Estimates, from a fitted model

ML-estimated fundamental band gap [electron volts]
ZnFe$_{0.8}$Cu$_{0.2}$Mo$_3$O$_8$ = 1.18
SrCa$_2$MgSi$_3$O$_{10}$ = 7.01
indium oxyiodide (InOI) = 2.59
CaBr2O6 = 5.44
TeBrO = 2.60
Li$_{0.94}$Co$_{0.8}$Cu$_{0.2}$O$_2$ = 1.12
KSnAlS4 = 2.92
Cu$_{0.18}$Hf$_{0.6}$Sn$_{0.4}$Se$_2$ = 0.87
YbTlS$_2$ = 1.73
LiHf2N3 = 2.24
Rb$_3$Bi$_2$I$_6$Cl$_3$ = 2.03
BaSm3Se5 = 1.97
SrV2SO8 = 2.15
Al$_{1.8}$ZnIn$_{0.2}$Te$_4$ = 2.17
Sr$_{0.3}$Ca$_{0.7}$Au$_2$F$_8$ = 3.43
Lu0.6Sc0.4TlSe2 = 1.14
Sr$_2$Sm$_4$H$_2$O$_9$ = 4.69
KCeO2 (R-3m) = 3.01
GaAs$_{0.38}$P$_{0.62}$ = 2.05
Dy$_3$O$_4$Br = 5.27
Sr3AsI9 = 2.37
GdAgTeS = 1.60
In$_{0.6}$Te$_2$Ga$_{0.4}$Ag = 1.11
Ni$_{2.97}$Fe$_{0.03}$VN$_4$ = 1.04